Formula & Space group & Case & Theory & Remark & Result \\
\hline
Na3TaO4 & C2/c & calculated at 300 K & ML-r²SCAN+rVV10 & - & κL (isotopically pure) 3.2 W m-1 K-1 \\
Bi & I4/mmm & dilute-limit V incorporation & ML-r2SCAN meta-GGA & - & enthalpy of dissolution of the solute from its elemental form 1.1 eV \\
Au2ZrIn & Fm-3m & - & ML-r2SCAN meta-GGA & - & shear modulus 26 GPa \\
BaBeCu5 & Fd-3m & - & ML-DFT (PBEsol) & - & bulk modulus B0 86 GPa \\
CsAlAs2Se5(101) surface & P1 & - & ML-r2SCAN meta-GGA & - & valence band maximum below the vacuum level 5.0 eV \\
Li4MnNbO6 & C2 & - & ML-r²SCAN+U & - & mh 4 m0 \\
amorphous As14S54Pt32 & - & - & ML-r²SCAN with HSE06's shift & a learned potential made the glass; this method failed a lab check & estimated optical gap E_opt from Tauc extrapolation 2.1 eV \\
monolayer Sb2Te3 on TiN(100) & - & - & ML-r²SCAN+rVV10 with HSE06 band edges & this method failed a lab check & n-type SBH -0.5 eV \\
EuTi5O6 & P-62m & - & ML-r2SCAN meta-GGA & - & electron-phonon resistivity at 300 K 60 μΩ·cm \\
ordered Sn0.9375Ge0.0625S2(11-23) surface & R-3m & - & ML-r2SCAN meta-GGA & - & surface energy σ 0.4 J/m² \\
Fr4P21I & Cmcm & - & ML-HSE06 hybrid DFT & - & estimated electronic band gap 2.2 eV \\
GaFe9Ni3Rh2 & P-3 & - & ML-r2SCAN meta-GGA & - & shear modulus 67 GPa \\
K2Pb(SO4)2 & R-3m & H_i center, under the most favorable growth conditions for the defect & ML-r²SCAN with HSE06 band edges & further charges may be stable & formation energy with the Fermi level at midgap 1.4 eV \\
SrAgRhF6 & P312 & Sr_F center & ML-HSE06 hybrid DFT & further charges may be stable & transition level ε(1+/0) measured from the VBM 2.1 eV \\
Ba3In2As4 & C2/c & - & ML-r²SCAN and r²SCAN+rVV10 & - & electronic part of the relative permittivity (εel) 9 \\
Sr2AgBiS4 & P2/m & V_Sr center & ML-DD-RSH-CAM & further charges may be stable & transition level ε(1+/0) measured from the VBM 0.1 eV \\